Neural-network predictions for real and hypothetical materials

Calculations on Zn<sub>2</sub>Au<sub>2</sub>Ir in Cmmm with ML-r2SCAN yield a plasma frequency of 6.15 eV. Calculations on Sn<sub>7</sub>In<sub>2</sub> in P-31m with ML-r2SCAN yield a plasma frequency of 9.26 eV. With ML-r2SCAN, we obtain for Co<sub>2</sub>SrSi<sub>2</sub> in Fddd a plasma frequency of 2.81 eV. Calculations on Mg2RhIn in P63/mmc with ML-r2SCAN yield a plasma frequency of 5.45 eV. With ML-r2SCAN, we obtain for Pd<sub>5</sub>NbMg<sub>4</sub> in P3m1 a plasma frequency of 4.52 eV. With ML-r2SCAN, we obtain for GaRh<sub>3</sub>La<sub>2</sub> in R-3m a plasma frequency of 3.94 eV. With ML-r2SCAN, we obtain for Al<sub>2</sub>Cu<sub>3</sub>PdHf<sub>2</sub> in P3m1 a plasma frequency of 3.36 eV. With ML-r2SCAN, we obtain for Cu<sub>3</sub>Co<sub>6</sub>Fe<sub>4</sub>Ga<sub>3</sub>Zn<sub>21</sub> in P-31m a plasma frequency of 3.08 eV. Calculations on BiAgPd<sub>5</sub> in Immm with ML-r2SCAN yield a plasma frequency of 4.51 eV. Calculations on SrRuPd<sub>4</sub>Sc<sub>2</sub> in R-3m with ML-r2SCAN yield a plasma frequency of 3.01 eV. Calculations on Ga<sub>6</sub>Mg<sub>2</sub>Ca<sub>7</sub>Sr in P4/mmm with ML-r2SCAN yield a plasma frequency of 4.55 eV. With ML-r2SCAN, we obtain for AgRhP in Pnma a plasma frequency of 3.71 eV. With ML-r2SCAN, we obtain for Bi<sub>4</sub>Ir<sub>3</sub> in C2/m a plasma frequency of 4.03 eV. With ML-r2SCAN, we obtain for Pd<sub>8</sub>Cr<sub>2</sub>Mg in C2/m a plasma frequency of 2.37 eV. With ML-r2SCAN, we obtain for BeLa<sub>3</sub> in P4/mmm a plasma frequency of 3.83 eV. With ML-r2SCAN, we obtain for Mn5FePd4 in P4/mmm a plasma frequency of 3.36 eV. Calculations on Rh<sub>3</sub>Tm<sub>2</sub>Ge in R-3m with ML-r2SCAN yield a plasma frequency of 4.49 eV. With ML-r2SCAN, we obtain for Sr2LaZn4Cd7 in R-3m a plasma frequency of 3.98 eV. Calculations on CrTaVTi in Pmm2 with ML-r2SCAN yield a plasma frequency of 3.64 eV. Calculations on Al<sub>2</sub>Ga<sub>6</sub>Ag in P-6m2 with ML-r2SCAN yield a plasma frequency of 8.44 eV. Calculations on Ga<sub>4</sub>CuNi<sub>2</sub>Ca in R-3m with ML-r2SCAN yield a plasma frequency of 5.38 eV. Calculations on Y2Pd5In4 in Fmmm with ML-r2SCAN yield a plasma frequency of 3.58 eV. With ML-r²SCAN+rVV10, we obtain for InSr<sub>2</sub>Se in R3m a plasma frequency of 2.14 eV. Calculations on Ru<sub>3</sub>Ge<sub>2</sub> in P2<sub>1</sub> with ML-r2SCAN yield a plasma frequency of 2.05 eV.